Within ML-r²SCAN with HSE06 band edges, antisite sulfur on the germanium sublattice (SGe) in tetragonal Cu<sub>2</sub>BeGeS<sub>4</sub> (I-4) (at the allowed chemical potentials that minimize its formation energy) (remark: further charges may be stable) is found to have a formation energy with Fermi level at valence band top (charge +1) of 2.75 eV.